Properties predicted by machine learning (not first-principles results)

Calculations on V_Hg in ordered Hg0.5Zn0.5F2 in I41/a with ML-r²SCAN with HSE06 band edges (remark: further charges may be stable) yield a (0/−1) thermodynamic transition level above the valence band edge of 1.41 eV.

With ML-r²SCAN+rVV10 with HSE06 band edges, we obtain for V_Sn in SrCa2SnTe4 in Fmm2 (remark: further charges may be stable) a (0/−1) thermodynamic transition level above the valence band edge of 0.06 eV.

With ML-HSE06, we obtain for Sc vacancy in ScIn7O12 in R3 (remark: further charges may be stable) a (0/−1) thermodynamic transition level above the valence band edge of 1.74 eV.

With ML-r²SCAN with HSE06 band edges, we obtain for Ti on Ta's site in Ta2O5 in C2/c (remark: further charges may be stable) a (0/−1) thermodynamic transition level above the valence band edge of 0.97 eV.

With ML-HSE06, we obtain for Sn_Se in RbBSe3 in P21/c (remark: further charges may be stable) a (0/−1) thermodynamic transition level above the valence band edge of 1.46 eV.

With ML-r²SCAN with HSE06 band edges, we obtain for V_Ga in GaSiO3 in P43212 (remark: further charges may be stable) a (0/−1) thermodynamic transition level above the valence band edge of 1.61 eV.

With ML-r²SCAN with HSE06 band edges, we obtain for Ni_Bi in high-temperature monoclinic bismuth phosphate (remark: further charges may be stable) a (0/−1) thermodynamic transition level above the valence band edge of 1.25 eV.

With ML-HSE06, we obtain for Li_Zn in Ag2Zn3F8 in C2/m (remark: further charges may be stable) a (0/−1) thermodynamic transition level above the valence band edge of 0.87 eV.

With ML-HSE06, we obtain for N_O in pentalithium aluminate (Li5AlO4) in Pbca (remark: further charges may be stable) a (0/−1) thermodynamic transition level above the valence band edge of 3.27 eV.

With ML-r²SCAN+rVV10 with HSE06 band edges, we obtain for Ni_Mg in BaMg2Sb2 in P-3m1 (remark: further charges may be stable) a (0/−1) thermodynamic transition level above the valence band edge of 0.68 eV.

With ML-r²SCAN with HSE06 band edges, we obtain for Li_Zn in Dy2ZnS4 in Pnma (remark: further charges may be stable; 4f levels left out) a (0/−1) thermodynamic transition level above the valence band edge of 0.33 eV.

With ML-DD-RSH-CAM, we obtain for P_S in Ca6Te5S in C2/m (remark: further charges may be stable) a (0/−1) thermodynamic transition level above the valence band edge of 0.61 eV.

Calculations on Bi_N in C7H6BNO2 in P21/c with ML-r²SCAN with HSE06 band edges (remark: further charges may be stable) yield a (0/−1) thermodynamic transition level above the valence band edge of 3.36 eV.

Calculations on C_S in lithium vanadium disulfide (LiVS2) in R3m with ML-r²SCAN+rVV10 with HSE06 band edges (remark: further charges may be stable) yield a (0/−1) thermodynamic transition level above the valence band edge of 0.65 eV.

Calculations on Mn_Ir in RuIrSb2Te2 in P21/c with ML-r²SCAN with HSE06 band edges (remark: further charges may be stable) yield a (0/−1) thermodynamic transition level above the valence band edge of 0.35 eV.

With ML-r²SCAN+rVV10 with HSE06 band edges, we obtain for N_S in ordered CuAlTe1.5S0.5 in C2 (remark: further charges may be stable) a (0/−1) thermodynamic transition level above the valence band edge of 0.07 eV.

With ML-r²SCAN+rVV10 with HSE06 band edges, we obtain for Al_Si in Cu2SiTe3 in Cc (remark: further charges may be stable) a (0/−1) thermodynamic transition level above the valence band edge of 0.00 eV.

Calculations on P_S in Ag3CuS2 in R-3m with ML-HSE06 (remark: further charges may be stable) yield a (0/−1) thermodynamic transition level above the valence band edge of 0.70 eV.

Calculations on interstitial Nb in Ba3NbAs3O in Pnma with ML-HSE06 (remark: further charges may be stable) yield a (0/−1) thermodynamic transition level above the valence band edge of 1.46 eV.

With ML-DD-RSH-CAM, we obtain for N_Se in Ba2BiInSe5 in Cmc21 (remark: further charges may be stable) a (0/−1) thermodynamic transition level above the valence band edge of 0.57 eV.

Calculations on N_Se in molybdenum sulfide selenide (MoSeS) in P63mc with ML-r²SCAN+rVV10 with HSE06 band edges (remark: further charges may be stable) yield a (0/−1) thermodynamic transition level above the valence band edge of 0.21 eV.

With ML-r²SCAN with HSE06 band edges, we obtain for H_i in YCuO2 in R-3m (remark: further charges may be stable) a (0/−1) thermodynamic transition level above the valence band edge of 2.19 eV.

With ML-r²SCAN with HSE06 band edges, we obtain for Nb_Ti in Y2TiO5 in Pnma (remark: further charges may be stable) a (0/−1) thermodynamic transition level above the valence band edge of 4.90 eV.

With ML-HSE06, we obtain for Cl on O's site in Li2O2 in P-62m (remark: further charges may be stable) a (0/−1) thermodynamic transition level above the valence band edge of 1.85 eV.

Calculations on Pr_La in LaZn3As3 in R-3 with ML-DD-RSH-CAM (remark: further charges may be stable; 4f levels left out) yield a (0/−1) thermodynamic transition level above the valence band edge of 1.14 eV.

With ML-HSE06, we obtain for Sb_Ge in Cu2CdGeSe2S2 in Fmm2 (remark: further charges may be stable) a (0/−1) thermodynamic transition level above the valence band edge of 1.20 eV.

Calculations on F on S's site in BPS4 in I222 with ML-r²SCAN+rVV10 with HSE06 band edges (remark: further charges may be stable) yield a (0/−1) thermodynamic transition level above the valence band edge of 1.59 eV.

Calculations on Mg on Y's site in Y2SiO5 in C2/c with ML-r²SCAN with HSE06 band edges (remark: further charges may be stable) yield a (0/−1) thermodynamic transition level above the valence band edge of 1.66 eV.

With ML-r²SCAN+rVV10 with HSE06 band edges, we obtain for Mn_Ca in Ca3AsCl3 in Pm-3m (remark: further charges may be stable) a (0/−1) thermodynamic transition level above the valence band edge of 2.34 eV.

With ML-DD-RSH-CAM, we obtain for Cr on Sn's site in Li6SnWSe8 in F-43m (remark: further charges may be stable) a (0/−1) thermodynamic transition level above the valence band edge of 1.37 eV.

With ML-HSE06, we obtain for Li on Cd's site in Cd2ZnSe2S in Cmc21 (remark: further charges may be stable) a (0/−1) thermodynamic transition level above the valence band edge of 0.12 eV.

Calculations on Pb on Bi's site in Bi2Se3 in R-3m with ML-HSE06 (remark: further charges may be stable) yield a (0/−1) thermodynamic transition level above the valence band edge of 0.00 eV.